Machine-learning estimates, not calculations

fcc Cu(111) on rhombohedral RbErO2(10-14)
functional: surrogate r²SCAN+rVV10
remark: this method failed a lab check: work of separation
ideal work of separation (W_sep): 0.82 J/m^2

tetragonal CuMnAs(001) on hexagonal Ru(10-11)
functional: surrogate r²SCAN+rVV10
ideal work of separation (W_sep): 4.35 J/m^2

P6/mmm LaZn5(10-10) on P-1 CaGe2O5(100)
functional: surrogate r²SCAN+rVV10
remark: this method failed a lab check: work of separation
ideal work of separation (W_sep): 1.17 J/m^2

orthorhombic Sc2Se3(001) on orthorhombic La2TiO5(100)
functional: surrogate r²SCAN+rVV10
ideal work of separation (W_sep): 1.87 J/m^2